# Estimates from a network trained on simulations for known or invented materials (not calculations)

[ML-DFT (r2SCAN)] Er6Mn9Cr2Co13B20 (#166) (remark: 4f levels left out): estimated electronic band gap = 0.0 eV
[an ML model of a dielectric-dependent hybrid+SOC] β-AlGaO3/β-Al0.5In0.5GaO3 heterojunction on β-Al0.25In0.25Ga1.5O3(010) (remark: this method failed a lab check): conduction band offset ΔEc (positive if lower in β-AlGaO3) = -1.1 eV
[ML-r2SCAN+rVV10] RbTmSe2 (#58) (remark: 4f levels left out): estimated electronic band gap = 2.3 eV
[ML-DFT (r2SCAN)] non-crystalline Al0.45Ni0.32Mg0.23 (remark: a learned potential made the glass; the modulus is about 15% above a fully relaxed glass's): modulus of elasticity = 101 GPa
[ML-DFT (r2SCAN)] V impurity in Al at T = 600 K: ΔG_seg (bulk → GB) = -0.2 eV
[ML-r2SCAN+rVV10] Ta0.57Pb0.33Ti0.1O1.955 glass (remark: a learned potential made the glass): modulus of elasticity = 60 GPa
[ML-r2SCAN and r2SCAN+rVV10] ZnSiAs2 (#115): total (electronic + ionic) dielectric constant = 13
[ML-r2SCAN+U] Ca2NbMoO6 (C2/m) (remark: without LO-TO splitting): highest phonon wavenumber at q = 0 (without LO–TO splitting) = 779 cm⁻¹
[ML-hybrid DFT (HSE06)] Ba3BN3 (#176): E_form = -0.8 eV/atom
[ML-r2SCAN+rVV10] Ge0.08Si0.33Se0.59 glass (remark: a learned potential made the glass): energy of formation from the elements = -0.3 eV/atom
[ML-hybrid DFT (HSE06)] Tl2AgScF6 (Fm-3m): estimated electronic band gap = 4.5 eV
[ML-r2SCAN+rVV10] Pnma CaSnO3(010) on P21/c Ba2TiO4(001) (remark: this method failed a lab check): W_sep = 1.5 J m⁻²
[ML-GW (G0W0 from r2SCAN)] Tb3CuSiS7 (#173) (remark: 4f levels left out): estimated electronic band gap = 2.9 eV
[ML-DFT (r2SCAN)] YbNiRhGa2 (P4/nmm), (112) surface: r²SCAN adsorption energy of CO = -2.1 eV
[an ML model of a dielectric-dependent hybrid+SOC] silver niobate/BiGaO3 heterojunction on LaGaO3(001) (remark: this method failed a lab check): valence band offset ΔEv (positive if lower in BiGaO3) = 0.0 eV
[ML-DFT (r2SCAN)] AuSn on top of aluminum phosphide (001): interface energy = 0.8 J m⁻²
[ML-r2SCANh] CdGe2O5 (#15) (remark: without LO-TO splitting): highest phonon wavenumber at q = 0 (without LO–TO splitting) = 863 cm⁻¹
[ML-DFT (r2SCAN)] IrPSe (#14) (remark: without LO-TO splitting): highest phonon wavenumber at q = 0 (without LO–TO splitting) = 440 cm⁻¹
[ML-r2SCAN with HSE06 band edges] platinum ditelluride on top of InAlAs2(001) (remark: this method failed a lab check): electron injection barrier = 0.8 eV
[ML-DFT (r2SCAN)] titanium monosilicide on top of boron arsenide (001): interface energy = 1.1 J m⁻²
[ML-r2SCAN with HSE06 band edges] ordered MgSiAs0.5P1.5 (#5), N_P center, growth conditions most conducive to defect formation (remark: further charges may be stable): midgap formation energy = 1.6 eV
[ML-DFT (r2SCAN)] Ca2CuGa (#129), interchange of one Ga atom and one Cu atom, charge: 0: energy cost of swapping two nearby atoms = 0.4 eV
[ML-r2SCAN+U] Sr2MnMoO6 (#225): modulus of rigidity (G) = 66 GPa
[ML-RPBE] cubic perovskite CsTaO3 (100): ΔE_N (RPBE) = 2.9 eV
[ML-r2SCAN+rVV10 with HSE06 band edges] nickel(001) bonded to gallium oxide (11−20) (corundum type): electron injection barrier = 0.9 eV
[ML-DFT (r2SCAN)] Zn5CN2 (#166), Vac_N^0 center, N-rich conditions: E_form = 0.5 eV
[ML-r2SCAN+rVV10] Sn0.73Zn0.19Al0.08O1.77 glass (remark: a learned potential made the glass): modulus of elasticity = 127 GPa
[ML-r2SCAN with HSE06 band edges] ZrMo2 on top of O-terminated diamond(111) (remark: this method failed a lab check): electron injection barrier = 3.7 eV
[ML-DFT (r2SCAN)] YAl3Mo (#8): incompressibility = 104 GPa
[ML-DFT (r2SCAN)] PrYZn2Sb2O2 (#3): isotope-pure κph at T = 300 K, averaged over directions (BTE, r2SCAN) = 2.5 W/(m K)
[ML-r2SCAN+rVV10 with HSE06 band edges] titanium aluminide (101) bonded to La-terminated X1 oxyorthosilicate-type lanthanum oxyorthosilicate (010): electron injection barrier = 1.7 eV
[ML-DFT (r2SCAN)] ThMn2Si2 (#164): ħω_p = 1.8 eV